Machine-learning estimates, not calculations

{"compound": "Pm-3m YAg(110) on Fd-3m Ca2Ta2O7(110)", "method": "ML-r2SCAN+rVV10", "remark": "this method failed a lab check: work of separation", "work of separation [J/m²]": 1.4}
{"compound": "P-3m1 MgBr2(0001) with a P6_3/mmc Ta2GaC(0001) overlayer", "method": "ML-r2SCAN+rVV10", "remark": "this method failed a lab check: work of separation", "work of separation [J/m²]": 0.2}
{"compound": "I4_1md NbAs(001) with an Im-3m Ta(111) overlayer", "method": "ML-r2SCAN+rVV10", "work of separation [J/m²]": 4.6}
{"compound": "Pm-3m HfIr3(100) with a Pm-3m MgPd(100) overlayer", "method": "ML-r2SCAN+rVV10", "work of separation [J/m²]": 3.9}
{"compound": "Cmcm YGe(111) with a P6_3/mmc Ho(0001) overlayer", "method": "ML-r2SCAN+rVV10", "work of separation [J/m²]": 2.2}
{"compound": "P6/mmm YbSi2(11-20) with a P4/mmm TiAl(001) overlayer", "method": "ML-r2SCAN+rVV10", "work of separation [J/m²]": 3.2}
{"compound": "Ni(111) on a Zr-terminated SrZrO3(010) (orthorhombic perovskite structure) substrate", "method": "ML-r2SCAN+rVV10", "remark": "this method failed a lab check: a work of adhesion's change between two substrates", "work of separation [J/m²]": 1.6}
{"compound": "Immm Ti3B4(001) with a Cmmm Ta5B6(010) overlayer", "method": "ML-r2SCAN+rVV10", "work of separation [J/m²]": 5.2}
{"compound": "P4/nmm PbClF(001) with an I4/mmm ZrAl3(001) overlayer", "method": "ML-r2SCAN+rVV10", "remark": "this method failed a lab check: work of separation", "work of separation [J/m²]": 0.8}
{"compound": "P-3m1 SrMg2As2(10-11) with a Cmcm ScGe(111) overlayer", "method": "ML-r2SCAN+rVV10", "remark": "this method failed a lab check: work of separation", "work of separation [J/m²]": 0.9}
{"compound": "Pm-3m LaPd3(100) on I4/mcm Ta2B(001)", "method": "ML-r2SCAN+rVV10", "work of separation [J/m²]": 4.9}
{"compound": "F-43m BeTe(110) with an I4/mmm Na2HgO2(001) overlayer", "method": "ML-r2SCAN+rVV10", "work of separation [J/m²]": 0.2}